Surrogate-model predictions

| Crystal | System | Method | Binding energy (positive if they attract) (Fermi level at the valence band's top) [eV] |
|---|---|---|---|
| 4H-SiC | Lu occupying one C site immediately neighbouring P substituting for C | ML-estimated HSE06 | -0.8 |